Surrogate-model predictions

According to ML-predicted HSE06 hybrid DFT, migration of the N_O–V_O pair in polar orthorhombic HfO2 in No. 29 (triply positive) has a migration barrier of 1.21 eV.
At the ML-HSE06 hybrid DFT level, Sr hopping between interstitial positions in 4H-SiC in No. 186 (doubly positive) shows a migration barrier of 2.42 eV.